Estimates only: a machine-learned model predicted what each named method would give, and no value below is a calculation or measurement. Some random noise has been added.

Q: What is the ML-predicted r2SCAN+rVV10 work of separation after relaxation for W(110) in contact with SiO2(0001) (quartz structure) across an interface containing 8.5e14 O atoms per square centimetre (remark: this method failed a lab check: a work of adhesion's change between two substrates)? A: 0.3 J/m².
ML-predicted r2SCAN interfacial work of separation for the interface between Ir(111) and orthorhombic perovskite-type CaSnO3(001) containing an amount of B equivalent to 0.36 ML (remark: not checked against measurements): 2.1 J/m².
The ML-predicted r2SCAN value of the work of separation after relaxation for Sn(100) on MoO2(-101) (tugarinovite structure) with an amount of S equivalent to 0.42 ML where the two meet (remark: not checked against measurements) is 0.4 J/m².
Note on a film of Co(0001) on Sn-ended SrSnO3(010) (orthorhombic perovskite structure) with an amount of H equivalent to 1/2 ML at the interface (remark: this method failed a lab check: a work of adhesion's change between two substrates): relaxed interfacial work of separation with ML-predicted r2SCAN+rVV10 is 1.4 J/m².
Entry for the Pb(001)/NiSi(111) (MnP structure) interface after the addition of C at a dose of 9.7e14 cm^-2 (remark: this method has passed no lab check, and failed one on pairs that react): ML-predicted r2SCAN+rVV10 interfacial work of separation (both surfaces relaxed, impurity retained by the one that binds it more strongly) = about 0.95 J/m2.
Q: What is the ML-predicted r2SCAN work of adhesion (energy per area to part the interface into relaxed surfaces, leaving the impurity where the energy is lower) for Cr(110) deposited over 8.1 atoms of H per square nanometre on sinoite-type Si2N2O(010) (remark: not checked against measurements)? A: 2.13 J/m².
The ML-predicted r2SCAN+rVV10 work of adhesion (energy per area to part the interface into relaxed surfaces, leaving the impurity where the energy is lower) for Pt(111) on CaF2(111) (fluorite structure) with F at 12.4 atoms per nm² between them (remark: this method failed a lab check: a work of adhesion's change between two substrates) is 0.52 J/m2.
The ML-predicted r2SCAN+rVV10 data give the work of adhesion (energy per area to part the interface into relaxed surfaces, leaving the impurity where the energy is lower) for Pt(001) deposited over 4.8 atoms/nm² of F on wurtzite-type ZnO(10-10) (remark: this method failed a lab check: a work of adhesion's change between two substrates) as 0.96 J/m².
In the ML-predicted r2SCAN description of RuAl(110)/α-MoB-type MoB(112) with 3.9e14 atoms/cm² of Cr between film and substrate (remark: not checked against measurements), the interfacial work of separation is 3.5 J/m².
ML-predicted r2SCAN puts the relaxed work of adhesion for a film of Ag(001) on ζ-Fe2N-type Mo2C(111) with an amount of Cr equivalent to 2/3 ML at the interface (remark: not checked against measurements) at 2.3 J/m².
If ML-predicted r2SCAN+rVV10 is used for Nb(110) on NbO(110) (niobium monoxide structure) with 13.0 Cl atoms per square nanometre between them (remark: this method has passed no lab check, and failed one on pairs that react), the resulting relaxed separation energy per unit area is 1.7 J/m².
The ML-predicted r2SCAN relaxed work of separation for an interface holding C at 11.9 atoms per nm² between Ni(111) and ZrSiO4(101) (zircon structure) (remark: not checked against measurements) is 0.6 J/m2.
The ML-predicted r2SCAN+rVV10 data give the separation energy per unit area (after relaxation, impurity kept on the side that minimizes the energy) for Sn(100) deposited over 11.0 Mn atoms per square nanometre on Nb-ended Nb2AlC(0001) (211 MAX structure) (remark: this method has passed no lab check, and failed one on pairs that react) as 3.23 J/m².
The ML-predicted r2SCAN functional places the relaxed separation work (lower of the values for leaving the impurity on the film or on the substrate) for an interface holding F at 8.4 atoms per nm² between RuAl(110) and ScB2(10-11) (aluminium diboride structure) (remark: not checked against measurements) at 0.1 J/m².
System: the In(101)/Ta-ended TaB2(0001) (aluminium diboride structure) stack with a sheet density of 1.2e15 H atoms per cm² between the layers (remark: this method has passed no lab check, and failed one on pairs that react); functional: ML-predicted r2SCAN+rVV10; relaxed film-substrate work of separation: 1.2 J/m2.
With exchange and correlation described by ML-predicted r2SCAN, the interfacial work of separation for In(101) on Al-ended Ti2AlN(0001) (211 MAX structure) with Mg at an areal density of 10.2 nm^-2 where the two meet (remark: not checked against measurements) is 1.03 J/m².
For the Au(111)/MnP-type PdSi(111) boundary decorated with Cl impurities at 6.0e14 cm⁻² (remark: this method has passed no lab check, and failed one on pairs that react), the impurity-modified work of separation expected from ML-predicted r2SCAN+rVV10 is 0.37 J/m².
